Values estimated by a neural network for possibly hypothetical materials

When the ScGa$_{7}$O$_{12}$(10$\bar{1}$1) surface (R$\bar{3}$) is calculated with ML-r2SCAN+rVV10, the surface energy σ is 1.70 J/m².